# Approximate values from a learned model for known or invented materials (not simulated directly)

Ti(Li) alloy at 800 K / ML-r2SCAN / free energy of segregation to grain boundaries -0.15 eV
H in Ti at 600 K / ML-r2SCAN / free energy of segregation to grain boundaries 0.01 eV
Cu(Be) alloy at 800 K / ML-r2SCAN / free energy of segregation to grain boundaries -0.40 eV
F in Ti at 600 K / ML-r2SCAN / free energy of segregation to grain boundaries -0.17 eV
Al(Fe) alloy at 850 K / ML-r2SCAN / free energy of segregation to grain boundaries -0.34 eV
Mo(Tl) alloy at 650 K / ML-r2SCAN / free energy of segregation to grain boundaries -1.35 eV
Ni(Zn) alloy at 750 K / ML-r2SCAN / free energy of segregation to grain boundaries -0.17 eV
Mo(Mn) alloy at 600 K / ML-r2SCAN / free energy of segregation to grain boundaries -0.39 eV
Ir(Ru) alloy at 900 K / ML-r2SCAN / free energy of segregation to grain boundaries -0.06 eV
Rh(Y) alloy at 500 K / ML-r2SCAN / free energy of segregation to grain boundaries -1.22 eV
Pt(Zn) alloy at 550 K / ML-r2SCAN / free energy of segregation to grain boundaries 0.01 eV
Pt(Au) alloy at 900 K / ML-r2SCAN / free energy of segregation to grain boundaries -0.14 eV